# Machine-learning estimates for known or invented materials (not first-principles results)

Within ML-DFT-r2SCAN, Co2FeP3 (P63/mcm, #193) is found to have a bulk modulus of 201 GPa.
Within ML-DFT-r2SCAN, Pd4AgAu5 (P4/mmm) is found to have a bulk modulus of 162 GPa.